Estimates from a network trained on simulations for real and hypothetical materials (not calculations)

When monoclinic Gd2Zr4Si2O15 (C2/c) (T/K = 300) is calculated with ML-r2SCAN, the percentage contribution of four-phonon processes to the scattering of heat-carrying phonons is 11.9.
We ran ML-r2SCAN on tetragonal Sc4AlBi2IrC2 (I-4m2) and found that its intensity reflection coefficient at 550 nm is 46.7 %.